trigonal Mg$_{3}$TeS$_{2}$ (P-3m1) / ML-r2SCAN and r2SCAN+rVV10 / highest longitudinal-optic (LO) polar mode frequency 364 cm⁻¹
orthorhombic Al$_{4}$La$_{2}$O$_{9}$ (Pbam), La$_{\mathrm{Al}}$ center, under the most favorable growth conditions for the defect / ML-r2SCAN with HSE06 band edges (remark: further charges may be stable) / defect formation energy at the valence band maximum (q = +1) 1.80 eV